Q: What does ML-r2SCAN+rVV10 give for Cs2Zn3SnN4 (space group C222)?
A: The predicted minimum direct energy gap is 0.93 eV.

Task: estimate the ML-r2SCAN+rVV10 result for Rb2SrBr4 (space group Pbam).
Answer: predicted minimum direct energy gap 4.81 eV

Task: estimate the ML-HSE result for BaFeCrO6 (space group P312).
Answer: predicted minimum direct energy gap 1.83 eV

Task: estimate the ML-HSE result for Si11H11NO3S2 (space group P-1).
Answer: predicted minimum direct energy gap 3.31 eV

Q: What does ML-r2SCAN+rVV10 give for C9H12Cl2N4 (space group P-1)?
A: The predicted minimum direct energy gap is 3.52 eV.

Task: estimate the ML-r²SCAN result for NiAl3SbO8 (space group R-3m).
Answer: predicted minimum direct energy gap 2.55 eV

Q: What does ML-HSE give for Mn4Te3Br2 (space group P-3m1)?
A: The predicted minimum direct energy gap is 1.97 eV.

Task: estimate the ML-HSEsol result for Tl2TeS2 (space group I41md).
Answer: predicted minimum direct energy gap 1.66 eV

Q: What does ML-HSE give for CoMgSBr2 (space group P-42m)?
A: The predicted minimum direct energy gap is 3.46 eV.

Q: What does ML-r2SCAN+rVV10 give for AgZn2ScS4 (space group P3m1)?
A: The predicted minimum direct energy gap is 1.83 eV.

Task: estimate the ML-HSE result for Al2Te2PS3 (space group C2/c).
Answer: predicted minimum direct energy gap 1.42 eV

Q: What does ML-HSE give for LaNd6Y3Ge3Se20 (space group I4) (remark: 4f levels left out)?
A: The predicted minimum direct energy gap is 1.65 eV.

Task: estimate the ML-r2SCAN+U result for FeCo2(AsO4)3 (space group Pm).
Answer: predicted minimum direct energy gap 1.73 eV

Q: What does ML-HSE give for La3BiSe8S20 (space group R-3c)?
A: The predicted minimum direct energy gap is 2.37 eV.

Task: estimate the ML-r²SCAN result for Li2Cu2(As2O7)F2 (space group C2/c).
Answer: predicted minimum direct energy gap 1.65 eV

Q: What does ML-GW (G0W0 from HSE06) give for SnGeTeS (space group I-4c2)?
A: The predicted minimum direct energy gap is 1.04 eV.

Task: estimate the ML-HSE result for C11H11F5Cu3S (space group P21).
Answer: predicted minimum direct energy gap 3.09 eV

Q: What does ML-r²SCAN give for KTlCdBr4 (space group R3)?
A: The predicted minimum direct energy gap is 3.81 eV.

Q: What does ML-HSE give for SrLaHgMoO6 (space group I-4)?
A: The predicted minimum direct energy gap is 1.93 eV.

Task: estimate the ML-r2SCAN+rVV10 result for Hg2Cd3Se5 (space group P3121).
Answer: predicted minimum direct energy gap 0.71 eV

Q: What does ML-r2SCAN+U+rVV10 give for Fe2Ga2Se5 (space group Cm)?
A: The predicted minimum direct energy gap is 0.89 eV.

Task: estimate the ML-HSE result for Ca9Cd3GeSb3S13 (space group R3).
Answer: predicted minimum direct energy gap 1.16 eV

Task: estimate the ML-r²SCAN result for BeSiN2 (space group P3m1).
Answer: predicted minimum direct energy gap 5.82 eV

Task: estimate the ML-HSE result for TaInO3 (space group P21/m).
Answer: predicted minimum direct energy gap 2.62 eV

Q: What does ML-HSE give for GeBiO3F (space group P21/c)?
A: The predicted minimum direct energy gap is 5.01 eV.

Task: estimate the ML-r²SCAN result for ZnOs2O5 (space group Cmcm).
Answer: predicted minimum direct energy gap 0.48 eV

Q: What does ML-r²SCAN give for KAgRuF6 (space group P312)?
A: The predicted minimum direct energy gap is 0.65 eV.

Q: What does ML-HSE give for AgHg2ScS4 (space group R3m)?
A: The predicted minimum direct energy gap is 1.30 eV.

Task: estimate the ML-HSE result for Li2SrZrO4 (space group I-42m).
Answer: predicted minimum direct energy gap 6.16 eV

Q: What does ML-HSE give for Ca2UO2(PO4)2 (space group P-1)?
A: The predicted minimum direct energy gap is 4.07 eV.

Q: What does ML-HSE give for ZnGeWO6 (space group P321)?
A: The predicted minimum direct energy gap is 4.12 eV.

Q: What does ML-r2SCAN+rVV10 give for Rb2TlCl3 (space group C2/m)?
A: The predicted minimum direct energy gap is 4.42 eV.